A fitted model's guesses (not simulated directly).

## hexagonal Mo2GaC(10-12) on a cubic CaSe(100) substrate
ML-r²SCAN+rVV10 with HSE06 band edges results
remark: this method failed a lab check
Schottky barrier Φ_n: 0.80 eV

## cubic TiW(110) [bcc (110)] on a cubic SnS(100) substrate, lattice match 2
ML-r²SCAN+rVV10 with HSE06 band edges results
remark: this method failed a lab check
Schottky barrier Φ_n: 0.34 eV

## cubic V3Ge(100) on a La2S2Te(102) [I4/mmm] substrate
ML-r²SCAN+rVV10 with HSE06 band edges results
remark: this method failed a lab check
Schottky barrier Φ_n: 0.31 eV

## P42/mnm RuO2(110) on F-43m BAs(110)
ML-r²SCAN+rVV10 with HSE06 band edges results
remark: this method failed a lab check
Schottky barrier Φ_n: 1.41 eV

## cubic LuPd(100) on a rhombohedral InSe(0001) substrate
ML-r²SCAN+rVV10 with HSE06 band edges results
remark: this method failed a lab check
Schottky barrier Φ_n: 0.70 eV

## P63/mmc Hf(0001) on Immm LiC(011)
ML-r²SCAN+rVV10 with HSE06 band edges results
remark: this method failed a lab check
Schottky barrier Φ_n: 0.50 eV

## orthorhombic ZrGe2(010) on a tetragonal Ca4As2O(001) substrate
ML-r²SCAN+rVV10 with HSE06 band edges results
remark: this method failed a lab check
Schottky barrier Φ_n: 0.45 eV

## rutile-type RuO2(110) on a monoclinic ZnV2O6(201) substrate
ML-r²SCAN+rVV10 with HSE06 band edges results
remark: this method failed a lab check
Schottky barrier Φ_n: 1.15 eV

## Fm-3m Ag(110) on Fm-3m K2Se(111)
ML-r²SCAN+rVV10 with HSE06 band edges results
remark: this method failed a lab check
Schottky barrier Φ_n: 0.76 eV

## cubic HoTl(110) on a zinc-blende BN(110) substrate
ML-r²SCAN+rVV10 with HSE06 band edges results
remark: this method failed a lab check; 4f levels left out
Schottky barrier Φ_n: 2.72 eV

## hexagonal Ti2InN(10-10) on an orthorhombic Sr3P4(100) substrate, lattice match 3
ML-r²SCAN+rVV10 with HSE06 band edges results
remark: this method failed a lab check
Schottky barrier Φ_n: 0.50 eV

## cubic RuAl(100) on a CoSb(110) [F-43m] substrate, lattice match 2
ML-r²SCAN+rVV10 with HSE06 band edges results
remark: this method failed a lab check
Schottky barrier Φ_n: 0.61 eV

## cubic Cu3Au(110) on a tetragonal Ga2Te5(100) substrate
ML-r²SCAN+rVV10 with HSE06 band edges results
remark: this method failed a lab check
Schottky barrier Φ_n: 0.79 eV

## body-centered cubic V(100) on a trirutile MgSb2O6(100) substrate
ML-r²SCAN+rVV10 with HSE06 band edges results
remark: this method failed a lab check
Schottky barrier Φ_n: -0.37 eV

## cubic YSb(100) on a MgGa2S4(100) [Fd-3m] substrate
ML-r²SCAN+rVV10 with HSE06 band edges results
remark: this method failed a lab check
Schottky barrier Φ_n: 0.31 eV

## P63/mcm Ti5Si3(10-10) on P42/mnm MgSb2O6(100)
ML-r²SCAN+rVV10 with HSE06 band edges results
remark: this method failed a lab check
Schottky barrier Φ_n: -0.37 eV

## orthorhombic ZrSi(010) on a cubic Cu3TaSe4(110) substrate
ML-r²SCAN+rVV10 with HSE06 band edges results
remark: this method failed a lab check
Schottky barrier Φ_n: 1.18 eV

## tetragonal TaMoN(001) on a trigonal Mg3Nb6O11(01-12) substrate
ML-r²SCAN+rVV10 with HSE06 band edges results
remark: this method failed a lab check
Schottky barrier Φ_n: 0.49 eV

## cubic TiW(100) [bcc (100)] on a tetragonal SnO2(110) substrate, lattice match 3
ML-r²SCAN+rVV10 with HSE06 band edges results
remark: this method failed a lab check
Schottky barrier Φ_n: -0.51 eV

## orthorhombic Zr2Se(010) on a trigonal SrMg2Sb2(0001) substrate
ML-r²SCAN+rVV10 with HSE06 band edges results
remark: this method failed a lab check
Schottky barrier Φ_n: 0.38 eV

## cubic Ir(111) on a rhombohedral RhF3(01-12) substrate
ML-r²SCAN+rVV10 with HSE06 band edges results
remark: this method failed a lab check
Schottky barrier Φ_n: 1.61 eV

## cubic CoAl(110) on an orthorhombic Nd2S3(101) substrate
ML-r²SCAN+rVV10 with HSE06 band edges results
remark: this method failed a lab check; 4f levels left out
Schottky barrier Φ_n: -0.01 eV

## rhombohedral PdCoO2(01-12) on an orthorhombic Ag2SeO4(011) substrate
ML-r²SCAN+rVV10 with HSE06 band edges results
remark: this method failed a lab check
Schottky barrier Φ_n: 0.33 eV

## CsCl-type HoRh(110) on a tetragonal FeGa3(001) substrate
ML-r²SCAN+rVV10 with HSE06 band edges results
remark: this method failed a lab check; 4f levels left out
Schottky barrier Φ_n: 0.51 eV

## orthorhombic SrSn(010) on a cubic RuSi(100) substrate
ML-r²SCAN+rVV10 with HSE06 band edges results
remark: this method failed a lab check
Schottky barrier Φ_n: 0.41 eV

## I4/mmm Pt2Si(100) on F-43m AlP(110)
ML-r²SCAN+rVV10 with HSE06 band edges results
remark: this method failed a lab check
Schottky barrier Φ_n: 0.75 eV

## cubic RuAl(110) on a scheelite-type SrZnF4(101) substrate
ML-r²SCAN+rVV10 with HSE06 band edges results
remark: this method failed a lab check
Schottky barrier Φ_n: 2.32 eV

## hexagonal MoC(10-11) on a rhombohedral YOF(0001) substrate
ML-r²SCAN+rVV10 with HSE06 band edges results
remark: this method failed a lab check
Schottky barrier Φ_n: 2.22 eV

## hexagonal Ru(0001) on a rhombohedral CaGa2As2(11-20) substrate
ML-r²SCAN+rVV10 with HSE06 band edges results
remark: this method failed a lab check
Schottky barrier Φ_n: 0.64 eV

## cubic CoSi(111) on a cubic TbNiSb(110) substrate
ML-r²SCAN+rVV10 with HSE06 band edges results
remark: this method failed a lab check; 4f levels left out
Schottky barrier Φ_n: 0.19 eV

## P63/mmc Sr(10-10) on P63mc BeO(10-10)
ML-r²SCAN+rVV10 with HSE06 band edges results
remark: this method failed a lab check
Schottky barrier Φ_n: 3.79 eV

## L12 VRh3(100) on a rhombohedral Th3N4(0001) substrate
ML-r²SCAN+rVV10 with HSE06 band edges results
remark: this method failed a lab check
Schottky barrier Φ_n: 0.83 eV